Estimates, from a fitted model

For each compound: ML-estimated thermal conductivity [W/(cm K)]; ML-estimated Debye temperature [K]; ML-estimated atomic volume [Å³/atom]; ML-estimated highest optical mode frequency [cm^-1]
Zn2GeS4 = 0.035 317 21.1 401
K3Ga3SiO8 = 0.025 386 14.87 952
BeAl1.99Cr0.01O4 = 0.31 1050 8.13 894
CuSeO2 = 0.020 257 14.09 758
monoclinic Ca2BiTaO6 (space group #7) = 0.014 396 13.63 792
cubic Ba3P2 (space group #206) = 0.010 189 35.3 235
Ba0.8Ge0.7Te0.2Se0.3 = 0.008 207 32.9 224
LaSbSe2Sn = 0.050 209 28.0 177